Approximate values: calculated results with some random noise added.

Modelling the vacancy-fluorine pair (v(Ge)–F(i)) in diamond-cubic Ge (No. 227) with approximate HSE, one finds that the binding energy of the complex (energy cost of separating the pair) for Fermi level at the valence band maximum is 1.65 eV.
The approximate r²SCAN prediction for the energy difference, interstitial in the Si interior minus principal interface site of an interfacial N_Ge or N_Si defect in the Si0.5Ge0.5/Si(001) heterostructure (2D concentration of 1.69×10¹⁴ atoms per cm²) (remark: another sort of site lies lower; the alloy is an ordered stand-in) is 0.0 eV.
Approximate HSE predicts the metastable E_CBM - E(3-/4-) for the tin-vacancy pair (Sn(Si)–v(Si)) in alpha-quartz SiO2 (remark: Sn_Si–v_Si(-4) may not be converged; Sn_Si–v_Si can rearrange into a lower defect) to be about 2.73 eV.
Entry for the phosphorus-phosphorus pair (P(Si)–P(Si)) in hafnon (HfSiO4) (remark: some electrons of P_Si–P_Si(-4) may be the host's own; P_Si–P_Si(-4) may not be converged; some electrons of P_Si–P_Si(-6) may be the host's own; P_Si–P_Si(-6) may not be converged; the host may rearrange around P_Si–P_Si(-6)): approximate HSE E_CBM - E(4-/6-) = about 0.2 eV.
The predicted energy difference (Si site in the 3rd atomic plane of Si0.75Ge0.25 minus main interface site) for substitutional Tl on Ge or Si sites at the Si/Si0.75Ge0.25(001) heterointerface (2D concentration of 1.66×10¹⁴ atoms per cm²) (remark: the alloy is an ordered stand-in), using approximate r²SCAN, is 0.00 eV.
Question: For I41/amd Zr9S2(001) on P-4m2 CdZnTe2(001) [zincblende (100)] (remark: this method failed a lab check: work of separation), what is the ideal work of separation (W_sep) in approximate r2SCAN+rVV10? Answer: about 2.89 J/m^2.
The binding energy of the complex (energy cost of separating the pair) for neutral pair from neutral constituents for the titanium-vacancy pair (Ti(Ga)–v(Ga)) in monoclinic Ga2O3 (remark: v_Ga can rearrange into a lower defect), according to approximate HSE, is about 3.1 eV.
Evaluating the energy change on moving the impurity from bulk silicon to the interface for interstitial oxygen at the interface of Si0.5Ge0.5 grown on (111)-oriented silicon (2D concentration of 0.65×10¹⁴ atoms per cm²) (remark: the alloy is an ordered stand-in) with approximate r²SCAN gives about -0.31 eV.
Next is the aluminum-nitrogen pair (Al(Ga)–N(O)) in beta-Ga2O3, where approximate r²SCAN puts the ΔE relative to the closest pair (lowest found, q = -1, d = 3.64 Å) at about -0.4 eV.
The dopant segregation energy referenced to the bulk that approximate r2SCAN (VASP, relaxed) assigns to Sb substituting for Si in plane 2 (site 1, 4 Si neighbors) at the a-Y0.33Si0.67/Si interface, sample 2 is -0.54 eV.
Next is the aluminum-aluminum pair (Al(Hf)–Al(Hf)) in HfO2 (No. 29) (remark: the host may rearrange around Al_Hf–Al_Hf(0)), where approximate PBE0 puts the binding energy of the complex (energy cost of separating the pair) for Al(Hf)^{0} + Al(Hf)^{0} -> (Al(Hf)-Al(Hf))^{0} at 1.27 eV.
Approximate r²SCAN segregation energy from bulk Si0.5Ge0.5 for H as an interstitial at the interface of Si0.5Ge0.5 on Si(001) (1.69×10¹⁴ per cm²) (remark: the alloy is an ordered stand-in): about -0.11 eV.
